Q: What does ML-r2SCAN give for MgScCo6PtC in P4mm?
A: The ρλ figure of merit along the worst transport axis is 27 ×10⁻¹⁶ Ω m².

Q: What does ML-r2SCAN+rVV10 give for La2PtZnPr in P21/m?
A: The ρλ figure of merit along the worst transport axis is 29 ×10⁻¹⁶ Ω m².

Q: What does ML-r2SCAN give for YAl3Ag10Pd8 in Cmcm?
A: The ρλ figure of merit along the worst transport axis is 23 ×10⁻¹⁶ Ω m².

Task: estimate the ML-r2SCAN+rVV10 result for Zr₆In₂Ge₃Bi₄ in P6₃/mmc, No. 194.
Answer: ρλ figure of merit along the worst transport axis 54 ×10⁻¹⁶ Ω m²